- amorphous Sc20As9Te71: ML-r²SCAN+rVV10 (remark: a learned potential made the glass) volumetric mass density 5.20 g/cm3
- SrZr4(AsO4)6 (space group R-3, rhombohedral), Ni_Zr: ML-HSE (remark: further charges may be stable) donor level (+1/0) above Ev 0.78 eV
- In0.5625Al0.4375P–aluminum arsenide heterointerface grown on In0.125Ga0.875As(001): ML-HSE06 + spin-orbit coupling (remark: this method failed a lab check) conduction-band offset (AlAs minus In0.5625Al0.4375P) -0.07 eV
- glassy Se-Ge-Te (13 at.% Ge and 10 at.% Te, balance Se): ML-r²SCAN (remark: a learned potential made the glass) low-frequency dielectric constant 10.1
- Zr6TaRh5 (space group Immm, orthorhombic): ML-r²SCAN plasma energy ħω_p 3.80 eV
- Ta4Fe4Si7 (space group I4/mmm, tetragonal): ML-r²SCAN (remark: without LO-TO splitting) ω_max(Γ) 491 cm-1
- glassy zirconium hafnium tantalum strontium oxide (Hf/(Zr+Hf+Ta+Sr) = 0.22, Ta/(Zr+Hf+Ta+Sr) = 0.21, Sr/(Zr+Hf+Ta+Sr) = 0.04): ML-r²SCAN+rVV10 (remark: a learned potential made the glass) elastic modulus 127 GPa
- Sr3SnN (space group R3m): ML-r²SCAN+rVV10, quasi-harmonic to first order r2SCAN-calculated average linear thermal expansivity at T = 300 K 13.2 ×10⁻⁶ K⁻¹
- Nb5SnSb2 (space group I4/mcm, tetragonal), (101) slab: ML-RPBE RPBE adsorption energy of OH -1.61 eV
- Pb5ZrTi4O15 (space group Cmm2), Nb on Zr's site: ML-HSE (remark: further charges may be stable) acceptor level (0/-1) above Ev 3.16 eV
- HfZrFeBa (space group I-4m2): ML-r²SCAN plasma energy ħω_p 2.58 eV
- Ag2GeSeS2 (space group Cmc2_1, orthorhombic), V_Ag×, silver chemical potential at its upper limit: ML-r²SCAN+rVV10 formation enthalpy 0.63 eV
- amorphous Si78Y19Zn3 oxynitride with 25% N: ML-r²SCAN+rVV10 (remark: a learned potential made the glass) volumetric mass density 3.18 g/cm3
- PmTa4Ir5 (space group C2/m, monoclinic), (31-2) slab: ML-r²SCAN WF 4.26 eV
- LaZr12CuTe4 (space group P-62m), (10-10) surface: ML-r²SCAN γ_surf 1.16 J/m2
- BiGaO3/KNbO3 on SrTiO3(001): an ML model of a dielectric-dependent hybrid + spin-orbit coupling (remark: this method failed a lab check) valence-band offset (BiGaO3 minus KNbO3) 0.84 eV
- Na2LiAsBr6 (space group Pm, monoclinic): ML-r²SCAN+rVV10 static dielectric constant κ 11.1
- platinum silicide–O-terminated diamond(110) interface: ML-r²SCAN interfacial energy σ -1.14 J/m2
- NbCr2–diamond(111) interface: ML-r²SCAN with HSE06 band edges (remark: this method failed a lab check) electron injection barrier 4.01 eV
- NaNi5Ge3 (space group P-31m, trigonal): ML-r²SCAN estimated bandgap 0.00 eV
- Y3Ni2Al9 (space group Immm, orthorhombic): ML-r²SCAN heat of formation -0.53 eV atom⁻¹
- NaAl7Ge (space group P4/nmm, tetragonal): ML-r²SCAN mean linear CTE at 300 K 19.2 ×10⁻⁶ K⁻¹
- TaGe16RhSi6O48 (space group P1, triclinic): ML-r²SCAN heat of formation -2.07 eV atom⁻¹
- GaNbO4 (space group C2/c, monoclinic): ML-r²SCAN, quasi-harmonic to first order r2SCAN-calculated average linear thermal expansivity at T = 300 K 7.2 ×10⁻⁶ K⁻¹
- β-Al0.5Ga1.5O3–β-Al0.5In0.5GaO3 heterointerface grown on β-Al0.25Ga1.75O3(−201): an ML model of a dielectric-dependent hybrid + spin-orbit coupling (remark: this method failed a lab check) conduction-band offset (β-Al0.5In0.5GaO3 minus β-Al0.5Ga1.5O3) -0.29 eV
- amorphous Fe48Co31B21: ML-r²SCAN (remark: a learned potential made the glass) energy of formation from the elements 0.01 eV atom⁻¹
- body-centered cubic La, isolated Cu impurity: ML-r²SCAN solution energy relative to the elemental solute 0.44 eV
- Ca2VIr3 (space group P6_3/mmc, hexagonal): ML-r²SCAN estimated bandgap 0.00 eV
- magnesium oxide (100) [Fm-3m]/calcium pyrovanadate (100) [P-1] interface: ML-r²SCAN+rVV10 (remark: this method failed a lab check) work per unit area to separate the interface into two free surfaces 0.61 J/m2
- Y2Au–gallium phosphide (110) interface: ML-r²SCAN with HSE06 band edges (remark: this method failed a lab check) electron injection barrier 1.03 eV
- CuZn(OAg)3F (space group P2_1/m, monoclinic): ML-HSE estimated bandgap 1.38 eV
- TiFeCo5Ga (space group C2/m, monoclinic): ML-r²SCAN, quasi-harmonic to first order r2SCAN-calculated average linear thermal expansivity at T = 300 K 10.1 ×10⁻⁶ K⁻¹